Crystal	Method	Remark	Hole barrier from the first layer into the second [eV]
ZnTe/Al0.6875Ga0.3125As0.25Sb0.75 heterojunction grown on InAs(001)	ML-HSE06 + spin-orbit coupling	this method failed a lab check	-0.39